These calculated values have been blurred a little, so none is exact.

The predicted energy relative to the main interface site (in place of In, in the interior of In0.25Ga0.75N) for Ga- or In-site Mg at the In0.25Ga0.75N-on-GaN(0001) interface (2.85·10¹⁴ at./cm²), using approximate HSE06, is about 0.02 eV.
For H_i at the Ge/Si(110) heterointerface (1.59·10¹⁴ at./cm²), we find the approximate HSE06 energy relative to the main interface site (as an interstitial, in the interior of Ge) to be about 0.0 eV.
When Tl in place of Si at the interface of GaP on Si(001) (1.69×10¹⁴ per cm²) is treated with approximate r²SCAN, the energy relative to the main interface site (in place of Si, in the third atomic layer of Si) is 0.62 eV.
With approximate r²SCAN, the energy relative to the main interface site (in place of Si, in the first atomic layer of Si) for As in place of Ge or Si at the interface of Si0.75Ge0.25 on Si(001) (1.69×10¹⁴ per cm²) (remark: the alloy is an ordered stand-in) is 0.07 eV.
The approximate r²SCAN energy relative to the main interface site (in place of In, in the fourth atomic layer of In0.5Ga0.5P) for Mn substituting for Al, Ga or In at the In0.5Al0.5P/In0.5Ga0.5P(001) interface (1.55·10¹⁴ at./cm²) is about 0.1 eV.
We consider O incorporated on the As sublattice at the Al0.25Ga0.75As-on-GaAs(001) interface (1.56·10¹⁴ at./cm²), for which the approximate r²SCAN energy relative to the main interface site (in place of As, in the interior of Al0.25Ga0.75As) is 0.0 eV.
As for Ga- or In-site Mn at the In0.25Ga0.75As-on-GaAs(001) interface (1.56·10¹⁴ at./cm²), the energy relative to the main interface site (in place of Ga, in the second atomic layer of In0.25Ga0.75As) with approximate HSE06 comes out at 0.06 eV.
The approximate r²SCAN number for the energy relative to the main interface site (in place of Si, in the sixth atomic layer of Si) of Sb in place of Ge or Si at the interface of Si0.5Ge0.5 on Si(111) (1.95×10¹⁴ per cm²) (remark: the alloy is an ordered stand-in) is about 0.0 eV.
Next is Al- or Ga-site Si at the Al0.5Ga0.5As-on-GaAs(001) interface (1.56·10¹⁴ at./cm²), where approximate r²SCAN puts the energy relative to the main interface site (in place of Ga, in the interior of Al0.5Ga0.5As) at about -0.03 eV.
Within the approximate r²SCAN approximation, the energy relative to the main interface site (in place of Si, in the second atomic layer of Si) for As in place of Ge or Si at the interface of Si0.5Ge0.5 on Si(111) (1.95×10¹⁴ per cm²) (remark: the alloy is an ordered stand-in) takes the value about 0.0 eV.
Density functional theory with approximate HSE06 puts the energy relative to the main interface site (in place of In, in the first atomic layer of InP) for Al- or In-site Ge at the In0.5Al0.5As-on-InP(001) interface (1.43·10¹⁴ at./cm²) at 0.1 eV.
The approximate r²SCAN prediction for the energy relative to the main interface site (in place of Sb, in the third atomic layer of GaSb) of Bi in place of Sb at the interface of InAs on GaSb(001) (1.33×10¹⁴ per cm²) is 0.05 eV.
Checked the approximate r²SCAN energy relative to the main interface site (in place of Ga, in the first atomic layer of GaAs) for Al in place of Ga or In at the interface of In0.25Ga0.75As on GaAs(001) (1.56×10¹⁴ per cm²) and got -0.02 eV.
